compound	space group	method	remark	estimated electronic band gap [eV]
trigonal Cs₂PdC₂	P-3m1	ML-r2SCAN+rVV10	-	1.8
Er2Sc4Sn3O2	I4/mmm	ML-r2SCAN	4f levels left out	0.0